Machine-learning estimates, not calculations

Crystal & Theory & Remark & Work of separation [J/m²] \\
\hline
P4/mbm Hf3Si2(100) on Cmcm Pd3Te2(010) & ML-predicted r2SCAN+rVV10 & - & 3.4 \\
orthorhombic nickel monosilicide (001)/hexagonal hafnium(10-11) & ML-predicted r2SCAN+rVV10 & - & 4.6 \\
P42/mnm RuO2(110) on P4/mmm TaRu(101) & ML-predicted r2SCAN+rVV10 & - & 4.3 \\
cubic LaPd3(111)/trigonal titanium disulfide (0001) & ML-predicted r2SCAN+rVV10 & this method failed a lab check: work of separation & 1.8 \\
C15 MgCu2(110)/cubic Mo3Ge(110) & ML-predicted r2SCAN+rVV10 & - & 4.8 \\
I4/mmm Ca4Sb2O(001) on Pmc21 ScAlN2(010) [wurtzite (10-10)] & ML-predicted r2SCAN+rVV10 & - & 1 \\
rhombohedral gallium oxide (10-11)/cubic rubidium bromide (100) & ML-predicted r2SCAN+rVV10 & - & 0.4 \\
rock-salt indium monotelluride (100)/scheelite-type hafnium germanate (001) & ML-predicted r2SCAN+rVV10 & this method failed a lab check: work of separation & 0.4 \\
cubic LaRu2(100)/fluorite-type PtIn2(111) & ML-predicted r2SCAN+rVV10 & - & 2.4 \\
P3121 Te(10-10) on P-3m1 HfS2(0001) & ML-predicted r2SCAN+rVV10 & - & 0.2 \\
rhombohedral B13C2(01-12)/hexagonal vanadium aluminum carbide (0001) & ML-predicted r2SCAN+rVV10 & - & 6.6 \\
hexagonal BaAg5(0001)/orthorhombic TlAgTe(001) & ML-predicted r2SCAN+rVV10 & this method failed a lab check: work of separation & 1.2 \\